Estimated by a model fitted to DFT

Be (0001) on top of NaTaO3 (001) was studied in surrogate r2SCAN+rVV10 (remark: this method failed a lab check: a work of adhesion's change between two substrates), where its reversible work per unit area to separate the interface into two free surfaces equals 0.9 J m-2. the hexagonal LaZn5 (0001)/trigonal SiO2 (10-10) interface was studied in surrogate r2SCAN+rVV10 (remark: this method failed a lab check: work of separation), where its work per unit area to separate the interface into two free surfaces equals 2.7 J m-2. the cubic Ba3SnO (100)/orthorhombic Rh2O3 (100) interface was studied in surrogate r2SCAN+rVV10 (remark: this method failed a lab check: work of separation), where its work per unit area to separate the interface into two free surfaces equals 2.9 J m-2. the α-V3S (100)/tetragonal NbTe4 (110) interface was studied in surrogate r2SCAN+rVV10, where its work per unit area to separate the interface into two free surfaces equals 2.1 J m-2.